Compound, Symmetry, System, Method, Remark, Transition level above valence band (0/-1) [eV]
ScLaN2, "I-42d, tetragonal", Ag substitutional on La, ML-DFT-HSE06, further charges may be stable, 0.63